Surrogate-model predictions for possibly hypothetical materials:

## monoclinic Y2GeO5 (P21/c)
ML-DFT (r2SCAN) results
static εr: 13

## bilayer TaRhTe4
ML-r2SCAN+rVV10 results
remark: this method failed a lab check
work of adhesion: 0.36 J/m^2

## Sr2InNbO6 (Fm-3m), Cr on In's site, in the growth that favours it most
ML-r2SCAN with HSE06 band edges results
remark: further charges may be stable
formation energy (EF = Eg/2): -0.1 eV

## Pt3Sn (111)/LaOBr (001) stack
ML-r2SCAN+rVV10 with HSE06 band edges results
n-type Schottky barrier height: 2.1 eV